ThRh3 (110) on an AlInP2 (100) [zincblende (110)] substrate | ML-r2SCAN+rVV10 (remark: this method failed a lab check) | work of separation W_sep: 3.58 J m-2
a-CoCu (atomic ratio Co:Cu = 57:43) | ML-r²SCAN (remark: a learned potential made the glass) | formation energy: 0.17 eV atom⁻¹
(0001)-oriented rhombohedral Al3CoO6 surface (R-3, No. 148) | ML-r2SCAN+U | VBM depth below vacuum: 6.50 eV
CdS0.625Se0.375–CdSe heterointerface, (110) orientation, at the in-plane lattice constant of CdS | ML-HSE06 + spin-orbit coupling (remark: this method failed a lab check) | valence band step from the second layer to the first layer: -0.41 eV
(11-21)-oriented hexagonal MgPdIn surface (P-62m, No. 189) | ML-r²SCAN | surface energy: 0.90 J m-2
Li2SrTiS4 (I-42m) | ML-r2SCAN+rVV10 (remark: without LO-TO splitting) | highest optical phonon frequency at Γ: 457 cm⁻¹
monoclinic Pb2PdI6 (P2_1/c, No. 14) | ML-r2SCAN and r2SCAN+rVV10 | low-frequency dielectric constant: 28.4
Cd in contact with BeTe (001) | ML-r²SCAN | specific interfacial energy: 0.19 J m-2
tetragonal K2Li4O3 (I4/mmm, No. 139) | ML-HSE | high-frequency dielectric constant: 2.72
rhombohedral Fe16Sn12Pd6Pt5 (R-3m, No. 166) | ML-r²SCAN | estimated Eg: 0.00 eV
non-crystalline Ti–La–O (18.5 at.% Ti, 17.8 at.% La and 63.7 at.% O) | ML-r2SCAN+rVV10 (remark: a learned potential made the glass) | mass density: 5.26 g/cc
monoclinic Lu4PO4La3 (P2/m, No. 10) | ML-HSE | estimated Eg: 0.00 eV
monoclinic Rb2Tl2PtO6 (C2/m, No. 12) | ML-r²SCAN | effective mass of a hole (m*h): 2.79 m_0
(010)-oriented triclinic C7H20ClO2PSi2 surface (P-1, No. 2), from the bulk band edges | ML-HSE | VBM depth below vacuum: 6.48 eV
trigonal Ni2PtSn6 (P-31m, No. 162) | ML-r²SCAN | estimated Eg: 0.00 eV
non-crystalline GeSiAsSe (atomic ratio Ge:Si:As:Se = 11:7:26:56) | ML-r2SCAN+rVV10 (remark: a learned potential made the glass) | mass density: 4.12 g/cc